Task: estimate the ML-HSE06 + spin-orbit coupling result for the In$_{0.25}$Ga$_{0.75}$As/In$_{0.0625}$Al$_{0.25}$Ga$_{0.6875}$As interface on InP(001) (remark: this method failed a lab check).
Answer: electron barrier from the first layer into the second 0.34 eV

Q: What does ML-HSE06 + spin-orbit coupling give for the CdS$_{0.1875}$Se$_{0.8125}$/In$_{0.875}$Ga$_{0.125}$As$_{0.5625}$P$_{0.4375}$ interface on GaAs(001) (remark: this method failed a lab check)?
A: The electron barrier from the first layer into the second is 0.20 eV.

Q: What does ML-HSE06 + spin-orbit coupling give for the In$_{0.3125}$Ga$_{0.6875}$As/GaAs$_{0.875}$P$_{0.125}$ interface on GaAs(001) (remark: this method failed a lab check)?
A: The electron barrier from the first layer into the second is 0.36 eV.

Q: What does ML-HSE06 + spin-orbit coupling give for Al0.25Ga0.75As0.75Sb0.25/In0.6875Al0.3125P on GaAs(001) (remark: this method failed a lab check)?
A: The electron barrier from the first layer into the second is 0.02 eV.

Q: What does ML-HSE06 + spin-orbit coupling give for the Ge/AlAs$_{0.5625}$P$_{0.4375}$ interface on GaAs(001) (remark: this method failed a lab check)?
A: The electron barrier from the first layer into the second is -0.22 eV.

Q: What does ML-HSE06 + spin-orbit coupling give for the In$_{0.8125}$Ga$_{0.1875}$As/Al$_{0.625}$Ga$_{0.375}$As$_{0.5}$Sb$_{0.5}$ interface on In$_{0.5}$Al$_{0.5}$As(001) (remark: this method failed a lab check)?
A: The electron barrier from the first layer into the second is 1.16 eV.

Task: estimate the ML-HSE06 + spin-orbit coupling result for In0.3125Ga0.6875As0.0625Sb0.9375/AlAs0.125Sb0.875 on GaSb(001) (remark: this method failed a lab check).
Answer: electron barrier from the first layer into the second 0.60 eV

Q: What does ML-HSE06 + spin-orbit coupling give for the Hg$_{0.4375}$Zn$_{0.5625}$Te/MgTe interface on CdTe(001) (remark: this method failed a lab check)?
A: The electron barrier from the first layer into the second is 1.34 eV.

Q: What does ML-HSE06 + spin-orbit coupling give for the In$_{0.375}$Ga$_{0.625}$As$_{0.125}$Sb$_{0.875}$/GaP$_{0.375}$Sb$_{0.625}$ interface on GaSb(001) (remark: this method failed a lab check)?
A: The electron barrier from the first layer into the second is 0.04 eV.

Q: What does ML-HSE06 + spin-orbit coupling give for the In$_{0.8125}$Ga$_{0.1875}$As/In$_{0.4375}$Ga$_{0.5625}$P interface on InAs(001) (remark: this method failed a lab check)?
A: The electron barrier from the first layer into the second is 0.51 eV.

Q: What does ML-HSE06 + spin-orbit coupling give for the GaAs/AlSb interface on GaSb(001) (remark: this method failed a lab check)?
A: The electron barrier from the first layer into the second is 1.21 eV.

Q: What does ML-HSE06 + spin-orbit coupling give for the In$_{0.625}$Ga$_{0.375}$As/ZnTe interface on AlSb(001) (remark: this method failed a lab check)?
A: The electron barrier from the first layer into the second is 1.53 eV.

Task: estimate the ML-HSE06 + spin-orbit coupling result for the InN/In$_{0.25}$Al$_{0.75}$N interface on Al$_{0.625}$Ga$_{0.375}$N(0001) (remark: this method failed a lab check).
Answer: electron barrier from the first layer into the second 1.37 eV

Task: estimate the ML-HSE06 + spin-orbit coupling result for the In$_{0.8125}$Al$_{0.1875}$As/InP interface on GaSb(001) (remark: this method failed a lab check).
Answer: electron barrier from the first layer into the second 0.23 eV

Q: What does ML-HSE06 + spin-orbit coupling give for the GaP/Al$_{0.1875}$Ga$_{0.8125}$As$_{0.3125}$P$_{0.6875}$ interface on Ge(110) (remark: this method failed a lab check)?
A: The electron barrier from the first layer into the second is 0.11 eV.

Q: What does ML-HSE06 + spin-orbit coupling give for the AlSb/MgSe$_{0.6875}$Te$_{0.3125}$ interface on GaSb(110) (remark: this method failed a lab check)?
A: The electron barrier from the first layer into the second is -0.32 eV.

Q: What does ML-HSE06 + spin-orbit coupling give for the Si$_{0.96875}$Sn$_{0.03125}$/Si$_{0.125}$Ge$_{0.875}$ interface on Si(001) (remark: this method failed a lab check)?
A: The electron barrier from the first layer into the second is 0.34 eV.

Q: What does ML-HSE06 + spin-orbit coupling give for the In$_{0.25}$Al$_{0.6875}$Ga$_{0.0625}$P/Ge interface on GaAs(110) (remark: this method failed a lab check)?
A: The electron barrier from the first layer into the second is -0.01 eV.

Task: estimate the ML-HSE06 + spin-orbit coupling result for the Si$_{0.0625}$Ge$_{0.875}$Sn$_{0.0625}$/Si$_{0.34375}$Ge$_{0.65625}$ interface on Si(001) (remark: this method failed a lab check).
Answer: electron barrier from the first layer into the second -0.08 eV

Q: What does ML-HSE06 + spin-orbit coupling give for the In$_{0.625}$Ga$_{0.375}$As/GaAs interface on GaAs(110) (remark: this method failed a lab check)?
A: The electron barrier from the first layer into the second is 0.39 eV.

Task: estimate the ML-HSE06 + spin-orbit coupling result for the Al$_{0.8125}$Ga$_{0.1875}$As$_{0.9375}$P$_{0.0625}$/Al$_{0.125}$Ga$_{0.875}$Sb$_{0.3125}$P$_{0.6875}$ interface on GaP(001) (remark: this method failed a lab check).
Answer: electron barrier from the first layer into the second 0.19 eV

Task: estimate the ML-HSE06 + spin-orbit coupling result for the In$_{0.875}$Ga$_{0.125}$As/InAs$_{0.25}$P$_{0.75}$ interface on InP$_{0.875}$Sb$_{0.125}$(001) (remark: this method failed a lab check).
Answer: electron barrier from the first layer into the second 0.35 eV

Task: estimate the ML-HSE06 + spin-orbit coupling result for GaAs0.6875P0.3125/AlAs0.6875P0.3125 on GaAs(110) (remark: this method failed a lab check).
Answer: electron barrier from the first layer into the second -0.10 eV

Q: What does ML-HSE06 + spin-orbit coupling give for the Ge/GaP$_{0.875}$Sb$_{0.125}$ interface on AlAs$_{0.4375}$P$_{0.5625}$(001) (remark: this method failed a lab check)?
A: The electron barrier from the first layer into the second is 0.09 eV.

Q: What does ML-HSE06 + spin-orbit coupling give for the In$_{0.5}$Al$_{0.5}$P/In$_{0.125}$Ga$_{0.875}$As$_{0.6875}$Sb$_{0.3125}$ interface on GaAs(001) (remark: this method failed a lab check)?
A: The electron barrier from the first layer into the second is -0.16 eV.

Task: estimate the ML-HSE06 + spin-orbit coupling result for the In$_{0.625}$Ga$_{0.375}$As$_{0.875}$Sb$_{0.125}$/In$_{0.3125}$Al$_{0.6875}$P interface on InP(110) (remark: this method failed a lab check).
Answer: electron barrier from the first layer into the second 0.53 eV

Task: estimate the ML-HSE06 + spin-orbit coupling result for the GaP/Al$_{0.75}$Ga$_{0.25}$P interface on AlP$_{0.5625}$Sb$_{0.4375}$(001) (remark: this method failed a lab check).
Answer: electron barrier from the first layer into the second -0.11 eV

Q: What does ML-HSE06 + spin-orbit coupling give for GaAs0.75P0.25/Si0.03125Ge0.96875 on Si0.59Ge0.41(001) (remark: this method failed a lab check)?
A: The electron barrier from the first layer into the second is -0.07 eV.

Task: estimate the ML-HSE06 + spin-orbit coupling result for the In$_{0.125}$Ga$_{0.875}$Sb/In$_{0.5}$Al$_{0.5}$Sb interface on GaSb(001) (remark: this method failed a lab check).
Answer: electron barrier from the first layer into the second 0.46 eV

Task: estimate the ML-HSE06 + spin-orbit coupling result for In0.875Ga0.125As/In0.9375Ga0.0625Sb on In0.875Al0.125As(001) (remark: this method failed a lab check).
Answer: electron barrier from the first layer into the second 0.73 eV

Task: estimate the ML-HSE06 + spin-orbit coupling result for the In$_{0.5}$Al$_{0.5}$As$_{0.0625}$P$_{0.9375}$/In$_{0.1875}$Al$_{0.8125}$As interface on AlAs$_{0.375}$P$_{0.625}$(110) (remark: this method failed a lab check).
Answer: electron barrier from the first layer into the second -0.04 eV

Task: estimate the ML-HSE06 + spin-orbit coupling result for the GaAs$_{0.0625}$Sb$_{0.9375}$/Ge interface on GaAs(001) (remark: this method failed a lab check).
Answer: electron barrier from the first layer into the second -0.11 eV